# Approximate values from a learned model (not simulated directly)

[ML-r2SCAN+rVV10] B3AsP2 in No. 9: modulus of elasticity in shear = 163 GPa
[ML-DFT-r2SCAN] InTa3C in No. 63: modulus of elasticity in shear = 79 GPa
[ML-DFT-r2SCAN] YZr9FeCu3C3 in C2: modulus of elasticity in shear = 56 GPa
[ML-r2SCAN+rVV10] ZrBi6O12 in No. 148: modulus of elasticity in shear = 31.2 GPa
[ML-r2SCAN+rVV10] Hf3Cu2Ge3 in Cmcm: modulus of elasticity in shear = 84 GPa
[ML-DFT-r2SCAN] Pt18Cr3Ti3Sr2Ba10 in No. 123: modulus of elasticity in shear = 26.8 GPa
[ML-DFT-r2SCAN] CrMn2Se3S in No. 8: modulus of elasticity in shear = 31.3 GPa
[ML-DFT-r2SCAN] Ga4Sc3Pr3O15 in No. 230: modulus of elasticity in shear = 79 GPa
[ML-r2SCAN+rVV10] Co2TeSe3 in No. 12: modulus of elasticity in shear = 22.3 GPa
[ML-r2SCAN+rVV10] PtGeSe3 in No. 12: modulus of elasticity in shear = 15.2 GPa
[ML-DFT-r2SCAN] ZrPdPtAu in Pmmm: modulus of elasticity in shear = 66 GPa
[ML-r2SCAN+rVV10] HgCuPCl in No. 2: modulus of elasticity in shear = 13.3 GPa
[ML-DFT-r2SCAN] Sc3PrLa12S24 in No. 11: modulus of elasticity in shear = 32.3 GPa
[ML-r2SCAN+rVV10] PaHo3La5Te6 in No. 12: modulus of elasticity in shear = 29.0 GPa
[ML-DFT-r2SCAN] Cd5Zn3P16 in No. 108: modulus of elasticity in shear = 32.5 GPa
[ML-DFT-r2SCAN] Pt3Co13 in No. 44: modulus of elasticity in shear = 86 GPa